| crystal | symmetry | method | photon energy at which the direct absorption coefficient reaches 1 μm⁻¹ [eV] |
|---|---|---|---|
| Rb2MnTeO6 | P-31c, No. 163 | ML-r²SCAN+U shifted to the HSE06 gap | 4.16 |